formula, symmetry, theory, result
LaPtSi2, "Cmcm, #63", ML-DFT (r2SCAN), imaginary dielectric function ε_2 (interband only) at 0.75 eV 29.7
MgZr10PtW2, "P4/mmm, #123", ML-DFT (r2SCAN), Fermi-level density of states 1.07 per eV per atom
Li2PtSi3, "P6_3/mmc, #194", ML-DFT (r2SCAN), R_min at the reflectivity dip 43.0 %
La4Mg3Al, Pmm2, ML-DFT (r2SCAN), λ × ρ_0 26.2 ×10⁻¹⁶ Ω m²